Surrogate-model predictions

Formula, Case, Method, Binding energy of the neutral pair [eV]
2H-MoS2, B_Mo-W_Mo pair, ML-estimated HSE06, -0.03